About these data: all values are estimated by a machine-learned model of the named method and are neither calculated nor measured. Some random noise has been added.

For the Ta-Cl pair (Ta_{Ti}–Cl_{i}) in rutile TiO2, ML-hybrid DFT (HSE06) gives the pairing energy for neutral pair from neutral constituents (energy cost of separating the pair) as 2.9 eV.
Within ML-hybrid DFT (HSE06), the binding energy of the complex (neutral defects, > 0 is attractive) for the zinc self-interstitial adjacent to a molybdenum-on-zinc substitution in cubic ZnS comes to 1.7 eV.
For a N–Au defect pair (N<sub>O</sub>–Au<sub>i</sub>) in tetragonal SnO, we find the ML-hybrid DFT (HSE06) binding energy of the complex for neutral pair from neutral constituents (isolated defects minus complex) to be about 0.4 eV.
Method: ML-hybrid DFT (HSE06); property: binding energy (positive if they attract) (between neutral defects); structure: a pair made of iron on the zinc site and indium on the zinc site in zinc blende ZnSe; value: 1.18 eV.
